Estimates for ideal, clean interfaces

{"compound": "Fm-3m CeO2(111) on R-3m Bi2Te2Se(0001)", "method": "estimated r2SCAN+rVV10", "ideal work of separation (W_sep) [J/m²]": 0.31}
{"compound": "Pnma Co2Si(001) on P4/mmm NbIr(101)", "method": "estimated r2SCAN+rVV10", "ideal work of separation (W_sep) [J/m²]": 4.53}
{"compound": "hexagonal ZrNi3 (10-10) grown on orthorhombic Rb2P3 (111)", "method": "estimated r2SCAN+rVV10", "remark": "this method failed a lab check: work of separation", "ideal work of separation (W_sep) [J/m²]": 2.02}
{"compound": "Ir(111) on Ti2N(110) (anti-rutile structure)", "method": "estimated r2SCAN+rVV10", "remark": "this method has passed no lab check, and failed one on pairs that react", "separation work [J/m²]": 4.46}